# Output of a DFT surrogate

Formula  Symmetry  System  Theory  Remark  Result
orthorhombic Ba₂GeSe₅Sn  Cmc2₁  -  ML-r2SCAN+rVV10  -  shear modulus 17.6 GPa
orthorhombic Bi₂GaMn₂Rh₄  Cmcm  -  ML-r²SCAN  -  formation energy -0.32 eV/atom
hexagonal trisilicon tetranitride  P6₃/m  -  ML-r2SCAN, quasi-harmonic to first order  -  mean linear thermal expansion at 300 K by r2SCAN 0.9 10⁻⁶/K
SnBi  P213  (110) surface  ML-PBEsol  -  work function 4.22 eV
cubic AlLiMo₄O₈  F4̄3m  -  ML-r2SCAN+U  -  shear modulus 53 GPa
triclinic CaO₅Si₂  -  carbon replacing silicon, Δμ at the growth limit of lowest defect ΔH_f  ML-r2SCAN with HSE06 band edges  further charges may be stable  formation energy with Fermi level in mid gap 2.79 eV
V(110)/YF₃(001)  -  -  ML-r2SCAN+rVV10 with HSE06 band edges  -  electron barrier 3.39 eV
CdTa2O6  P212121  -  ML-r²SCAN  -  electron effective mass 2.04 m_e
Co5Ni7AlV12  Pmm2  -  ML-r²SCAN  -  formation energy -0.18 eV/atom
Al₀.₅Ga₀.₅As₀.₆₂₅Sb₀.₃₇₅/Al₀.₉₃₇₅Ga₀.₀₆₂₅As₀.₅P₀.₅ heterostructure on a (001) InP substrate  -  -  ML-HSE06 + SOC  this method failed a lab check  hole barrier from the first layer into the second 0.61 eV
triclinic F₂SSn  P1  -  ML-r2SCAN+rVV10  -  hole mass 1.71 m_e
orthorhombic Ge₄Se₉  Pca2₁  chlorine replacing selenium, Δμ at the growth limit of lowest defect ΔH_f  ML-r2SCAN+rVV10 with HSE06 band edges  further charges may be stable  formation energy with Fermi level in mid gap 1.24 eV
monoclinic Ag₂Hf₃Mg₁₁Sr₇  Cm  -  ML-r²SCAN  -  shear modulus 16.0 GPa
PtGe₂–Ge(001) interface  -  -  ML-r²SCAN  -  interface energy 0.79 J/m²
MnZn9Te4As2S11  C2  -  ML-r²SCAN  without LO-TO splitting  highest zone-center phonon 336 cm-1
rhombohedral Fe₂GeMnO₆  R3  -  ML-r2SCAN+U  -  electron effective mass 5.7 m_e
ThTi6N2  P1  -  ML-r²SCAN  -  predicted band gap 0.00 eV
Pb(111)/TeO₂(100)  -  -  ML-r2SCAN+rVV10  this method failed a lab check  work of separation 0.31 J/m²
amorphous Ge43Ga22Te35  -  -  ML-r2SCAN with HSE06's shift  a learned potential made the glass; this method failed a lab check  predicted Tauc gap 0.61 eV
monoclinic zinc metagermanate  C2/c  zinc vacancy migration, ion charge: 2, path: the easiest  ML-r2SCAN on a learned potential's paths  -  migration barrier 0.81 eV
orthorhombic LiPS₄Zn₂  Pmn2₁  (230) slab  ML-r²SCAN  -  surface energy 0.33 J/m2
1L-GeS/1T-TaS₂ interface  -  -  ML-r2SCAN+rVV10  -  unrelaxed work of separation 0.33 J/m²
monoclinic Co₂F₈Ni  C2  -  ML-HSE06  -  predicted band gap 3.07 eV
crystalline Ag₃MoN₄/HfO₂ gate stack, with 7 interfacial O atoms per nm²  -  -  ML-r²SCAN  a learned potential made the glass; this method failed a lab check  effective work function 5.18 eV
tetragonal Ge₂Ir₂Pt  I4/mmm  -  ML-r²SCAN  -  resistivity at 300 K 13.2 μΩ cm
hexagonal BCo₆Si₂  P6̄2m  -  ML-PBEsol  -  resistivity at 300 K 46.4 μΩ cm
Na2In2Bi2Sb5As  C2  interstitial Bi  ML-r2SCAN with HSE06 band edges  further charges may be stable  transition level above valence band (+1/0) 0.75 eV
monoclinic O₆Si₂VZn  C2/c  -  ML-r2SCAN+U  without LO-TO splitting  highest zone-center phonon 1071 cm-1
amorphous Mo62La19Si19 oxide  -  -  ML-r²SCAN  a learned potential made the glass  static dielectric constant 11.9
cubic gallium monophosphide  F4̄3m  one gallium and one phosphorus atom with their lattice sites swapped, charge: 0  ML-r²SCAN  -  energy to exchange two nearby atoms 3.12 eV
Ta₂₈Ca₂₈Ti₂₈Co₁₆ glass  -  -  ML-r²SCAN  a learned potential made the glass  density 6.15 g/cm³
orthorhombic titanium orthosilicate  Cmmm  chromium replacing titanium  an ML model of the study of a defect (r2SCAN, against HSE06's band edges)  further charges may be stable  defect's formation energy in mid-gap, under the growth that favours it 0.09 eV